Estimated by a model fitted to DFT

| Formula | Symmetry | System | Theory | Migration barrier [eV] |
|---|---|---|---|---|
| SiC | P63mc | Ni migration by the interstitial mechanism, 4H, charge +1 | ML-predicted r2SCAN | 1.59 |
| zircon-type hafnium silicate | - | V$_{O}$-mediated N$_{O}$ diffusion, net charge 0 | ML-HSE06 | 3.25 |
| TiO2 | P42/mnm | Fe migration by the interstitial mechanism, rutile, charge +3 | ML-estimated r2SCAN | 1.07 |
| ZrO2 | P21/c | Be migration by the vacancy mechanism, monoclinic, on Zr's site, paired with a vacancy of Zr, charge -6 | estimated r2SCAN | 1.86 |